Hint: Y₂₆Sn₉Ru₈ has an ML-estimated specific resistance of 240 μΩ cm.